{"formula": "Y3AsSe3", "sg": "P63/m", "xc": "ML-r²SCAN+rVV10", "c-axis hole effective mass [m₀]": 0.22}
{"formula": "trigonal CuPdIrF6", "sg": "P-31c", "xc": "ML-r²SCAN+U", "c-axis hole effective mass [m₀]": 7}
{"formula": "orthorhombic BiSc3O6", "sg": "P212121", "xc": "ML-r²SCAN", "c-axis hole effective mass [m₀]": 5}
{"formula": "Hg2UF8", "sg": "I-42m", "xc": "ML-r²SCAN+U", "c-axis hole effective mass [m₀]": 11}